Estimated by a model fitted to DFT

Task: estimate the ML-r²SCAN+rVV10 result for NiTe2 (0001) deposited on Ti5Si3 (0001).
Answer: separation work 2.29 J/m2

Task: estimate the ML-r²SCAN+rVV10 result for Ni3Se2 (10-11) deposited on CaGa4O7 (100) (remark: this method failed a lab check: work of separation).
Answer: separation work 0.92 J/m2

Q: What does ML-r²SCAN+rVV10 give for ZrGeO4 (001) deposited on BaHI (001)?
A: The separation work is 0.32 J/m2.

Q: What does ML-r²SCAN+rVV10 give for Ca(111) on SrSnO3(001) (orthorhombic perovskite structure) (remark: this method failed a lab check: a work of adhesion's change between two substrates)?
A: The ideal work of separation (W_sep) is 3.34 J/m2.

Q: What does ML-r²SCAN+rVV10 give for HfSi2 (010) deposited on Ta2C (0001)?
A: The separation work is 5.16 J/m2.

Q: What does ML-r²SCAN+rVV10 give for P-3m1 Ge2Sb2Te5(0001) on Fm-3m ZrO2(110)?
A: The separation work is 0.45 J/m2.

Q: What does ML-r²SCAN+rVV10 give for PdCu3 (110) deposited on KCuO2 (110) (remark: this method failed a lab check: work of separation)?
A: The separation work is 1.31 J/m2.

Q: What does ML-r²SCAN+rVV10 give for TaO2 (110) deposited on LaRh (010)?
A: The separation work is 2.06 J/m2.

Task: estimate the ML-r²SCAN+rVV10 result for MgAu (110) deposited on Ca (111).
Answer: separation work 1.63 J/m2

Q: What does ML-r²SCAN+rVV10 give for ZrGe2 (021) deposited on InGaAs2 (100) [zincblende (110)] (remark: this method failed a lab check: work of separation)?
A: The separation work is 0.99 J/m2.

Q: What does ML-r²SCAN+rVV10 give for CoSn (0001) deposited on PtIn2 (110)?
A: The separation work is 2.54 J/m2.

Q: What does ML-r²SCAN+rVV10 give for I-42d CuGaS2(110) on Fm-3m KCl(100)?
A: The separation work is 0.28 J/m2.

Task: estimate the ML-r²SCAN+rVV10 result for CoPt (101) deposited on V3Si (100).
Answer: separation work 4.67 J/m2

Q: What does ML-r²SCAN+rVV10 give for Pm-3m LaZn(110) on Fd-3m YPt2(100)?
A: The separation work is 2.9 J/m2.

Q: What does ML-r²SCAN+rVV10 give for TaAs2 (10-1) deposited on YPO4 (100) (remark: this method failed a lab check: work of separation)?
A: The separation work is 0.4 J/m2.

Task: estimate the ML-r²SCAN+rVV10 result for RbTbS2 (10-14) deposited on TiO2 (100) [P4_2/mnm].
Answer: separation work 0.66 J/m2